Machine-learning estimates, not calculations

estimated r²SCAN+rVV10 run on RuS2(100)/SrTiO3(100) stack finished: work of separation = 0.9 J/m²
estimated r²SCAN+rVV10 run on SrZnO2(001)/CaF2(111) stack finished: work of separation = 1.4 J/m²
estimated r²SCAN+rVV10 run on Pbam Ru5Si3(100) on P4/mmm MnPt(110) finished: work of separation = 3.9 J/m²
estimated r²SCAN+rVV10 run on Mo5Si3(110)/Ti3AlN(110) stack finished: work of separation = 4.2 J/m²
estimated r²SCAN+rVV10 run on Pm-3n Nb3Sn(111) on P63/mmc SrCuAs(0001) (remark: this method failed a lab check: work of separation) finished: work of separation = 1.9 J/m²
estimated r²SCAN+rVV10 run on CuBS2(110)/CaTiSiO5(100) stack finished: work of separation = 0.5 J/m²
estimated r²SCAN+rVV10 run on P42/mnm TaO2(100) on Pm-3m LaPd3(111) finished: work of separation = 1.7 J/m²
estimated r²SCAN+rVV10 run on SnF3(110)/KTbS2(10-14) stack finished: work of separation = 0.5 J/m²